Estimates, from a fitted model

Columns: ML-estimated forbidden gap [eV]; ML-estimated Young's modulus [GPa]; ML-estimated linear thermal expansion coefficient [×10⁻⁶ K⁻¹]; ML-estimated formation enthalpy [eV/atom]
Sr2H3I0.85Br0.15 3.16 53 21.4 -1.01
BaFe7O12 1.96 180 9.8 -1.92
In32Co6S21 [P31m] 1.15 63 16.8 -0.50
Sr₂DyTi₂SbO₁₀ 3.42 190 9.8 -3.15
Li₀.₄₂Sb₂Se₂.₂S₀.₈ 1.12 38 18.4 -0.39
Yb₀.₉₇Pr₀.₀₃F 0.89 90 20.5 -3.06
Mn₀.₉₄V₀.₀₆Sb₂O₄ 2.42 50 7.6 -1.67
Bi₁.₂₈Sb₀.₇₂YO₄Cl [P4/mmm, No. 123] 2.22 100 13.2 -2.20
SmMg₂GaS₅ 2.98 80 12.0 -1.67
Cs₄Sn₃FeI₁₂ 1.40 19 29.9 -1.02
Ce3NO11Se2 3.47 79 13.8 -2.32
NaBiF3 3.61 50 25.6 -2.40
Sm₃AlTe₆ 1.07 55 13.9 -1.42
Li₂ZnPdO₄ [Pc, No. 7] 1.82 140 15.4 -1.54
MgPbO₃ 2.64 170 9.1 -1.82
Mg₀.₁₈Cd₂.₈₂As₂ [I4₁/acd, No. 142] 0.41 52 14.1 -0.17